A fitted model's guesses for possibly hypothetical materials (not first-principles results):

NiNpSn₂O₈ (#65) | ML-r2SCAN+U | mean electron mass: 5.3 m_e
HfBeAl (#74), (110) slab | ML-GGA-PBEsol | work function: 4.17 eV
N2CSe (Immm) | ML-r²SCAN | energy of formation: 0.26 eV/atom
Zn2SnMo2PtO12 (I41/amd) | ML-r²SCAN | energy of formation: -1.64 eV/atom